Surrogate-model predictions

surrogate r2SCAN+rVV10 gives Ta5Ge3(110) [I4/mcm] covered by NbN(10-10) [P-6m2] a work of separation of 3.31 J/m². surrogate r2SCAN+rVV10 gives NiSi(001) [Pnma] covered by WC(11-20) [P-6m2] a work of separation of 4.59 J/m². surrogate r2SCAN+rVV10 gives Nb(110) on a BeAl2O4(100) (olivine structure) substrate (remark: this method failed a lab check: a work of adhesion's change between two substrates) a work of separation of 2.01 J/m². surrogate r2SCAN+rVV10 gives Cmc21 MoP2(111) on Fdd2 Au2O3(100) (remark: this method failed a lab check: work of separation) a work of separation of 2.68 J/m². surrogate r2SCAN+rVV10 predicts that ScAuSn(100) [F-43m] covered by YNiBi(100) [F-43m] has a work of separation of 3.05 J/m². surrogate r2SCAN+rVV10 predicts that CoGe(110) [C2/m] covered by Ni3Si(100) [Pm-3m] has a work of separation of 4.18 J/m². surrogate r2SCAN+rVV10 predicts that Ag(111) [Fm-3m] covered by Nb5N6(10-10) [P63/mcm] has a work of separation of 2.3 J/m². surrogate r2SCAN+rVV10 gives Ag2F(01-11) [P-3m1] covered by NdSe(100) [Fm-3m] a work of separation of 1.9 J/m². surrogate r2SCAN+rVV10 predicts that Th(100) [Fm-3m] covered by ZrSi2(001) [Cmcm] has a work of separation of 2.66 J/m². surrogate r2SCAN+rVV10 predicts that Be(0001) on a B-terminated MoB2(0001) (rhombohedral MoB2 structure) substrate (remark: this method has passed no lab check, and failed one on pairs that react) has a work of separation of 2.92 J/m². surrogate r2SCAN+rVV10 gives I4/mmm TiAl3(112) on Pm-3m BaMoO3(100) a work of separation of 2.15 J/m². surrogate r2SCAN+rVV10 gives InF3(11-20) [R-3c] covered by TaN(10-10) [P-62m] (remark: this method failed a lab check: work of separation) a work of separation of 2.78 J/m². surrogate r2SCAN+rVV10 gives Pm-3m Ba3SnO(110) on P63/mmc Ti2AlC(0001) a work of separation of 1.46 J/m². surrogate r2SCAN+rVV10 predicts that CuPd(110) on BaO(001) (rock salt structure) (remark: this method failed a lab check: a work of adhesion's change between two substrates) has a work of separation of 1.02 J/m². surrogate r2SCAN+rVV10 predicts that Mo(111) [Im-3m] covered by Cu3Au(100) [Pm-3m] has a work of separation of 3.94 J/m². surrogate r2SCAN+rVV10 predicts that Pm-3m YPt3(111) on Pmmn Cu3Al(100) has a work of separation of 3.42 J/m². surrogate r2SCAN+rVV10 predicts that NbGa3(112) [I4/mmm] covered by Ta2B(211) [I4/mcm] has a work of separation of 3.76 J/m². surrogate r2SCAN+rVV10 predicts that Hf(0001) on B-ended ReB2(0001) (rhenium diboride structure) (remark: this method has passed no lab check, and failed one on pairs that react) has a work of separation of 5.09 J/m². surrogate r2SCAN+rVV10 predicts that Pm-3m Ti3InN(111) on P4/mbm Hf3Si2(111) has a work of separation of 3.63 J/m². surrogate r2SCAN+rVV10 predicts that BaO2(001) [I4/mmm] covered by GaN(10-10) [P63mc] has a work of separation of 0.76 J/m². surrogate r2SCAN+rVV10 gives W(110) [Im-3m] covered by MoSi2(110) [I4/mmm] a work of separation of 5.09 J/m². surrogate r2SCAN+rVV10 gives TiSi2(001) [Cmcm] covered by MoO2(001) [P42/mnm] a work of separation of 2.14 J/m². surrogate r2SCAN+rVV10 predicts that PdHg(111) [P4/mmm] covered by PtGe2(110) [Pnnm] has a work of separation of 2.31 J/m². surrogate r2SCAN+rVV10 predicts that Ni(110) [Fm-3m] covered by Sr3SnO(110) [Pm-3m] has a work of separation of 1.93 J/m².